Machine-learning estimates, not calculations

| Formula | Functional | Remark | Work of separation [J/m²] |
|---|---|---|---|
| film of Cr(110) on IrO2(100) (rutile structure) | ML-r2SCAN+rVV10 | this method has passed no lab check, and failed one on pairs that react | 4.79 |
| cubic SrHg(100) on top of orthorhombic CoAsS(010) | ML-r2SCAN+rVV10 | this method failed a lab check: work of separation | 2.01 |